Estimates, from a fitted model

For each compound: ML-estimated static dielectric constant; ML-estimated volume modulus [GPa]; ML-estimated band gap [eV]; ML-estimated melting point T_m [kelvin]
RbMnH₃: 8.2 24.7 2.78 819
Pr₀.₈La₀.₂YbO₃: 24.1 141 3.95 2466
Ba₆Ge₅Ir₆O₁₄: 17.4 108 1.17 1739
Li₃NbH₈: 9.4 32.2 2.77 727
PbTi0.3Pt0.7O3: 64 97 1.84 1326
Sr(AsO₃)₂: 9.3 114 5.09 1532
monoclinic Sr₂MnNiO₆ (#14): 20.5 126 1.17 1668
TbPdTaO₆: 18.1 167 1.86 1936
monoclinic Nd₂MnVO₆ (#14): 24.8 157 0.85 1906
H₂Ru₂SeO₅: 11.7 111 1.09 1054
VTePbO₆: 32.3 82 2.73 1187
RbBr0.3Cl0.7: 4.81 16.2 7.57 940
Ba₀.₆₉Cd₀.₃₁F₂: 11.3 58 7.27 1373
CsTmNb₂O₇: 40.5 86 3.67 1734
orthorhombic As₁.₆P₀.₄O₃ (#56): 8.2 21.7 4.41 651
Li₂MnS₃: 13.2 47.5 1.58 1042
Ba4GdB3O10: 11.8 82 5.44 1784
AlS: 8.7 31.9 2.64 1374
BaMg₃RuO₆: 12.9 123 1.19 1795
FeMg₂(PO₄)₂: 6.2 80 3.66 1395
Bi₂Si₂O₇: 15.7 72 3.87 1301
Mn₀.₀₈Pb₀.₉₂S₂: 49.1 45.0 1.23 960
Sr₃CaNb₂O₉: 32.8 124 3.88 2270
Ca2CuSi2O7: 9.4 100 3.48 1706